UZn3O4 (Pm-3m) by ML-DFT (r2SCAN) -> modulus of rigidity (G) 46.2 GPa